Estimates, from a fitted model

Columns: ML-estimated mean atomic volume [Å³]; ML-estimated enthalpy of formation from the elements [eV per atom]
CdBrCl: 26.8, -1.2
GaLi(TeO4)2: 10.90, -1.5
Ba2NdSbSe6: 29.8, -1.6
Sc5GaSn3: 22.1, -0.78
BaCd: 37.2, -0.33
LiAlSiSe4: 23.9, -1.0
BaTmIn5Ni5: 19.38, -0.36
Yb9Dy3O2: 28.7, -0.9
BiC6FH6O2: 11.01, -0.34
NaSr4Al2B8I3O18: 14.41, -2.8
CuCr2(AsO4)2(OH)2: 10.81, -1.6
Rb0.08Li0.92MgN: 11.26, -0.79
Er5Sb3BiO5: 20.2, -2.5
Li2Mg2Se3O12: 12.08, -1.6
Ba3Y2O7: 17.67, -3.3
CsCdF0.15Cl2.85: 28.5, -1.8